# Surrogate-model predictions for real and hypothetical materials (not first-principles results)

Crystal	Symmetry	Theory	Birefringence at a wavelength of 589 nm
Al$_2$BaSe$_4$	I$\bar{4}$	ML-r²SCAN+rVV10 shifted to the HSE06 gap	0.060
Ca2GaAg4Te4AuS2	P-1	ML-r²SCAN shifted to the HSE06 gap	0.39
Pb$_2$YAcLi$_2$F$_{12}$	P$\bar{3}$m1	ML-r²SCAN shifted to the HSE06 gap with spin–orbit coupling	0.0086
Cu6TaNbS8	P-4m2	ML-r²SCAN shifted to the HSE06 gap	0.0157
Na4NiP2S8	P21	ML-r²SCAN+rVV10 shifted to the HSE06 gap	0.157
Sr2PdRhO6	C2/m	ML-r²SCAN shifted to the HSE06 gap	1.13
HgLi$_2$GeSe$_4$	Pna2$_1$	ML-r²SCAN+rVV10 shifted to the HSE06 gap	0.070
PrGdReI9	P-1	ML-r²SCAN+rVV10 shifted to the HSE06 gap	0.29
Y2PdSe2S8F6	C2/m	ML-r²SCAN shifted to the HSE06 gap	0.74
V$_5$TlBaFr$_2$O$_{15}$	P4$_1$	ML-r²SCAN shifted to the HSE06 gap	0.047
C20S30Se	C2	ML-r²SCAN+rVV10 shifted to the HSE06 gap	0.45
SrMn2Pb3O8	Cmmm	ML-r²SCAN+U shifted to the HSE06 gap	0.31
Mn$_4$HoSrO$_7$	Cmc2$_1$	ML-r²SCAN+U shifted to the HSE06 gap	0.26
Bi$_2$SnAt$_2$S$_4$O$_{18}$	P$\bar{1}$	ML-r²SCAN shifted to the HSE06 gap	0.139
Ca2CoWO6	R3	ML-r²SCAN+U shifted to the HSE06 gap	0.029
OsTe$_2$Cl$_{12}$	P$\bar{1}$	ML-r²SCAN+rVV10 shifted to the HSE06 gap	0.29
sodium tetrahydroxyborate (NaB(OH)$_4$)	Pbca	ML-r²SCAN shifted to the HSE06 gap	0.0190
C$_7$H$_7$IO$_3$S	P2$_1$/c	ML-r²SCAN+rVV10 shifted to the HSE06 gap	0.35
GeV$_2$S$_6$	R3	ML-r²SCAN shifted to the HSE06 gap	0.99
Rb3Cr4O12(AsO4)	Cc	ML-r²SCAN shifted to the HSE06 gap	0.050
CsGeF$_3$	P2$_1$/m	ML-r²SCAN+rVV10 shifted to the HSE06 gap	0.099
K$_2$LiNdB$_2$O$_6$	Pbcm	ML-r²SCAN shifted to the HSE06 gap	0.0250
Sn$_2$Cd$_2$AsP$_3$	C2	ML-r²SCAN shifted to the HSE06 gap	0.086
Sn$_3$Cu$_3$Rb$_9$O$_{11}$	Cmm2	ML-r²SCAN+rVV10 shifted to the HSE06 gap	0.069